Task: estimate the ML-r2SCAN with hybrid band edges result for ML MoS₂ with an amorphous GaLuO₃ overlayer (remark: a learned potential made the glass; this method failed a lab check).
Answer: electron barrier height 1.9 eV

Q: What does ML-r2SCAN+rVV10 give for a BaPd(010)/Si(111) junction (remark: this method failed a lab check)?
A: The work of separation is 1.8 J m⁻².

Task: estimate the ML-HSE result for trigonal PbHfCl₆ [P-31c, trigonal].
Answer: estimated E_g 4.9 eV

Task: estimate the ML-r²SCAN result for a neutral Cd vacancy (V_Cd) in hexagonal In₂Cd₂Ta₂ScMg [P6₃/mmc, hexagonal] (Cd-rich).
Answer: E_form 1.2 eV